Surrogate-model predictions

According to surrogate r2SCAN+rVV10, Ir(111) on Si3N4(0001) (β-silicon nitride structure) (remark: this method failed its lab check) has a work of separation of 2.88 J/m².
According to surrogate r2SCAN+rVV10, P63/mmc Hf(10-11) on Ama2 Sr2SnS4(010) (remark: this method failed a lab check: work of separation) has a work of separation of 2.45 J/m².